Estimates, from a fitted model

Columns: ML-estimated total thermal conductivity [W/m·K]; ML-estimated shear modulus μ [GPa]; ML-estimated melting point [kelvin]
R-3c KAg9Te5, 0.22 11.9 1100
Ce₃Co₃Cu₄As₅O₁₂, 1.8 40.2 1400
RbGaI₄ (Pnma, No. 62), 0.49 5.3 620
SiPbF6, 1.4 25.6 800
Pb₅S₂F₆, 0.77 18.3 900
BeCu₂GeSe₄, 3.5 34.3 1200
LiY₀.₉₉Dy₀.₀₁F₄, 5.6 35.4 1100
Sn₂N, 15 29.0 830
NaSiAsO₄, 2.1 29.7 990
TiNbP, 21 111 2500
Cd₀.₁SeSr₀.₉ (P6₃mc, No. 186), 1.7 25.4 1800
Sr(HO)₂ (P3̄m1, No. 164), 8 19.4 1000
Zn₀.₉₅Cd₀.₀₅S, 9 31.5 1800
Si₃GeP₄, 13 28.8 1200
CaAg₀.₈₅Sn₀.₁₅As, 1.0 33.0 1400
CsNdZnTe₂.₁₃Se₀.₈₇, 0.71 13.5 1400
Rb₃Bi₂I₆Cl₃ (P3̄m1, No. 164), 0.24 6.8 780
Ga₃Ag₃GeTe₈, 0.75 16.0 920
Te₀.₉O₀.₁I₄, 0.44 5.4 470
Rb₄PbCl₆, 0.47 7.1 840
DyP₁₂Ru₄, 6.5 102 1700
NaSbTe1.85Ti0.15, 0.52 12.0 820
K₂₇CaSb₃Te₁₉, 0.58 7.1 990
BaP4O11, 1.9 25.1 1000